Mg(0001) on SnO2(101) (rutile structure) by ML-r²SCAN+rVV10 with HSE06 band edges => n-type Schottky barrier height -0.5 eV
Pb(111) in contact with RuSi(110) by ML-r²SCAN+rVV10 (remark: this method failed a lab check) => W_sep 1.5 J/m^2
Fm-3m RbCl(100) on Pmn21 Cu2HgSiS4(010) by ML-r²SCAN+rVV10 (remark: this method failed a lab check) => W_sep 0.3 J/m^2
monoclinic LaAcCrN4 (No. 11) by ML-r²SCAN => optical dielectric constant calculated with r2SCAN 6.6
tetragonal BeCN2 (No. 122) by ML-r²SCAN => ε(0) 7
Sn(101)/monolayer BiOBr contact by ML-r²SCAN+rVV10 with HSE06 band edges (remark: this method failed a lab check) => n-type Schottky barrier height -0.4 eV
a-SbTeSe (atomic ratio Sb:Te:Se = 33:32:35) by ML-r²SCAN (remark: a learned potential made the glass) => static relative permittivity 38
orthorhombic Na2Si2O5 (No. 37) by ML-r²SCAN => average lattice thermal conductivity κL at room temperature without isotope scattering (Boltzmann transport equation, r2SCAN) 3 W m⁻¹ K⁻¹
Bi3Ti/a-Al2O3 interface by ML-r²SCAN (remark: a learned potential made the glass) => unrelaxed interfacial separation energy per unit area 0.3 J/m^2
monoclinic AlIn2 (No. 8), paired Al-on-In and In-on-Al antisites, charge: 0 by ML-r²SCAN => E_f (close antisite pair) 0.1 eV
tetragonal ordered Mo2Sn0.5Ge0.5 (001) (No. 124) by ML-GGA-PBEsol => surface energy 1.7 J/m^2
orthorhombic Sr2SiSe4 (No. 40), missing Si atom (v_Si), in the growth regime where the defect forms most readily by ML-r²SCAN+rVV10 with HSE06 band edges (remark: further charges may be stable) => midgap formation energy 2.3 eV